{"formula": "CaMg₇C₁₆O₃₂", "sg": "P4mm, No. 99", "xc": "ML-HSE06", "ion-clamped dielectric constant": 2.42}